Rough figures, taken from calculations and perturbed at random.

Note that the approximate r2SCAN+rVV10 with HSE06 band edges valence band offset ΔE$_v$ (positive if lower in CaSe) for Fm-3m HfO2(111) on Fm-3m CaSe(100) is -2.7 eV.
Here the shift in the Schottky barrier for electrons for Se_Si on the film side of the a-Ti$_{0.50}$(Si,Ge)0.50/Si$_{0.5}$Ge$_{0.5}$ interface (sample 14, site 4, coordination: 4 Ti + 2 Ge) is given by approximate r2SCAN (VASP, relaxed) as 0.3 eV.
Within the approximate HSE06 hybrid DFT approximation, the binding energy E$_b$ (neutral defects, > 0 is attractive) for N on O's site next to Y on Ti's site in anatase TiO2 (I41/amd) takes the value 1.60 eV.
For the H–Al complex (H$_{\mathrm{i}}$–Al$_{\mathrm{Zn}}$) in ZnSe, we find the approximate r2SCAN meta-GGA binding energy E$_b$ (Al$_{\mathrm{Zn}}^{+1}$ + H$_{\mathrm{i}}^{+1}$ → (Al$_{\mathrm{Zn}}$-H$_{\mathrm{i}}$)$^{+2}$, > 0 is attractive) to be -0.2 eV.
Next is V$_{\mathrm{Mo}}$-mediated Ti$_{\mathrm{Mo}}$ diffusion in Mo, where approximate r2SCAN meta-GGA puts the solute–vacancy binding energy E$_b$ (E$_b$ > 0 for attraction) at -0.12 eV.
Entry for orthorhombic MoO$_3$(100) covered by hexagonal Mg$_3$BN$_3$(10-10): approximate r2SCAN+rVV10 with HSE06 band edges valence band offset ΔE$_v$ (positive if lower in MoO$_3$) = about 2.6 eV.
We report the approximate HSE06 hybrid DFT binding energy E$_b$ (neutral defects, > 0 is attractive) for Hf on In's site next to Zn on In's site in bixbyite In2O3 (Ia-3) as about 2.4 eV.
Note on Sc at the Ce position (Sc$_{\mathrm{Ce}}$) in ceria (CeO$_2$): metastable acceptor ionization energy (0/-1) with approximate r2SCAN meta-GGA is 0.29 eV.
At the approximate HSE06 hybrid DFT level, the interfacial segregation energy (Ge bulk reference) for the Li interstitial at the interface between the Ge layer and the underlying Si$_{0.25}$Ge$_{0.75}$(001) (1.59 x 10^14 cm^-2) (remark: the alloy is an ordered stand-in) is about -0.05 eV.
The value we adopt for the approximate r2SCAN+rVV10 with HSE06 band edges valence band offset ΔE$_v$ (positive if lower in CdS) of cubic CdS(110) covered by zinc-blende ZnTe(110) is 1.52 eV.
What does approximate HSE06 hybrid DFT give for the binding energy E$_b$ (neutral defects, > 0 is attractive) of Sc on Hf's site next to Sc on Hf's site in HfZrO4 (Pc, an ordered alloy)? 0.48 eV.
